- GaNi4In6 (I-42m): ML-r²SCAN lowest Drude plasma frequency 2.94 eV
- Cu$_{2}$PtRuO$_{5}$ (P-1, No. 2): ML-r2SCAN+U site magnetic moment (max.) 1.11 Bohr magnetons
- LaY$_{3}$Al$_{2}$Ni$_{12}$Ge$_{4}$ (Cmmm, No. 65): ML-r²SCAN stiffness matrix element C$_{33}$ 209 GPa
- NaBeF3 (C2/c), at 300 K: ML-r²SCAN phonon frequency below which 90% of the heat is carried 409 cm^-1
- SrMgVCrF$_{8}$ (P2$_{1}$/c, No. 14): ML-r2SCAN+U ∂E$_{g}$/∂p -5 meV/GPa
- WAl$_{42}$Si$_{13}$As$_{2}$ (I4mm, No. 107): ML-r²SCAN density 2.97 g/cm³
- Ca$_{4}$As$_{2}$S (I-42d, No. 122): ML-r2SCAN+SOC SOC-induced valence-band spin splitting 0.00 meV
- Ti$_{8}$Co$_{11}$Ir$_{4}$Ru$_{11}$W$_{4}$ (Pm, No. 6): ML-r²SCAN magnetization 0.012 T
- Cs$_{2}$Ag$_{3}$Cl$_{5}$ (P-62m, No. 189): ML-r2SCAN+rVV10 mean atomic volume 28.0 Å3/atom
- Pu6CoSc5 (Cmmm): ML-r²SCAN transport spin polarization -25 %
- Ag$_{2}$SO$_{4}$ (Fddd, No. 70), $\mathrm{Li_{Ag}}$ defect, in the growth that favours it most: ML-r2SCAN with HSE06 band edges (remark: further charges may be stable) defect formation energy at the valence band maximum (q = 0) 0.29 eV
- Mg$_{7}$In$_{5}$Sn$_{2}$O$_{7}$ (Cmcm, No. 63): ML-r²SCAN cohesive energy E$_{c}$ 4.13 eV/atom